Estimated by a model fitted to DFT

With ML-predicted HSE06, we obtain for Se_O + V_O complex carrying total charge +2 in HfO2 (polar orthorhombic) a rate-limiting migration barrier of 1.95 eV. Calculations on interstitial lithium beside tellurium replacing a silicon atom in 4H-SiC with surrogate HSE06 yield a binding energy evaluated at the valence band's top of -0.78 eV.